Estimates for ideal, clean interfaces

At the estimated r²SCAN+rVV10 level, Pm-3n W(110) on Pm-3m ScAl3(111) shows a work of separation of 3.99 J/m².
According to estimated r²SCAN+rVV10, I4/mcm Cr5B3(101) on I-42m Cu2ZnGeSe4(001) (remark: this method failed a lab check: work of separation) has a work of separation of 2.67 J/m².
According to estimated r²SCAN+rVV10, a film of orthorhombic titanium digermanide (010) on orthorhombic Cu2SnTe3 (101) has a work of separation of 1.04 J/m².
At the estimated r²SCAN+rVV10 level, a film of orthorhombic ruthenium diarsenide (010) on hexagonal aluminum nitride (0001)A shows a work of separation of 2.37 J/m².
According to estimated r²SCAN+rVV10, a film of hexagonal hafnium (10-10) on cubic xenon (100) (remark: this method failed a lab check: work of separation) has a work of separation of 0.24 J/m².
At the estimated r²SCAN+rVV10 level, Pd(001) on NbSi2(0001) (C40 structure) (remark: this method has passed no lab check, and failed one on pairs that react) shows a work of separation of 4.45 J/m².
According to estimated r²SCAN+rVV10, a film of cubic cobalt disilicide (110) on CsCl-type TmTl (110) has a work of separation of 3.01 J/m².
According to estimated r²SCAN+rVV10, a film of β-BaCu4S3 (011) on rhombohedral KYS2 (10-14) has a work of separation of 0.85 J/m².
At the estimated r²SCAN+rVV10 level, the tantalum disilicide (0001)–tungsten (110) interface (remark: this method has passed no lab check, and failed one on pairs that react) shows a work of separation of 5.1 J/m².
At the estimated r²SCAN+rVV10 level, a film of hexagonal gallium(II) sulfide (0001) on B1 sodium iodide (100) shows a work of separation of 0.19 J/m².
At the estimated r²SCAN+rVV10 level, a film of fluorite-type praseodymium dihydride (111) on rhombohedral scandium borate (10-11) (remark: this method failed a lab check: work of separation) shows a work of separation of 0.96 J/m².
At the estimated r²SCAN+rVV10 level, a film of β-W (110) on hexagonal Pt2Si3 (0001) shows a work of separation of 4.32 J/m².
At the estimated r²SCAN+rVV10 level, a film of Pu2C3-type yttrium sesquicarbide (100) on rhombohedral LiPb (10-11) shows a work of separation of 1.6 J/m².
At the estimated r²SCAN+rVV10 level, Pnma PdSi(101) on C2/m TaAs2(20-1) shows a work of separation of 1.81 J/m².
According to estimated r²SCAN+rVV10, a film of bcc vanadium (110) on trigonal tantalum hemicarbide (0001) has a work of separation of 5.6 J/m².
At the estimated r²SCAN+rVV10 level, Pm-3m Ti3AlN(110) on I4/mmm In(001) shows a work of separation of 2.92 J/m².